amorphous Mg34As28La25Al13 oxynitride with 23% N by ML-DFT (r2SCAN) (remark: a learned potential made the glass) → estimated electronic gap counting tail states 2.91 eV
amorphous Se-As-Ga (12 at.% As and 7 at.% Ga, balance Se) by ML-r2SCAN+D3 (remark: a learned potential made the glass) → estimated bandgap without tail states 1.45 eV